Within ML-r²SCAN, V3Ni on amorphous HfO2 (remark: a learned potential made the glass) is found to have an ideal work of separation with unrelaxed surfaces of 3.2 J/m².

TiN(001)/CaMoO₄(112) was studied in ML-r²SCAN+rVV10 with HSE06 band edges, where its n-type Schottky barrier equals 0.3 eV.

Within an ML model of a dielectric-dependent hybrid+SOC, the junction between β-Al₀.₇₅In₀.₅Ga₀.₇₅O₃ and β-(Al₀.₁₂₅Ga₀.₈₇₅)₂O₃, (010) orientation, at the in-plane lattice constant of β-AlIn₀.₅Ga₀.₅O₃ (remark: this method failed a lab check) is found to have a ΔEv (β-Al₀.₇₅In₀.₅Ga₀.₇₅O₃ relative to β-Al₀.₂₅Ga₁.₇₅O₃) of 0.0 eV.

As₁₄Al₃₇Nb₄₉ amorphous alloy was studied in ML-r²SCAN with HSE06's shift (remark: a learned potential made the glass; this method failed a lab check), where its estimated Eg (Tauc) equals 2.8 eV.

Within ML-r²SCAN, CaMoON2 in P21/c is found to have an electron effective mass m* of 0.9 m_0.

P on S's site in Sr2ZnSiS5 in R-3m was studied in an ML model of the study of a defect (r²SCAN, against HSE06's band edges) (remark: further charges may be stable), where its E_f(defect) at EF = (EV + EC)/2 for the most favorable chemical potentials equals 1.5 eV.

Within ML-r²SCAN+rVV10, TlNbI₃Br₂Cl in Cc, monoclinic is found to have a hole eff. mass of 1.3 m_0.

Within ML-r²SCAN+rVV10, ZrRu₂O₇ in Pnna, orthorhombic is found to have a shear modulus of elasticity of 76 GPa.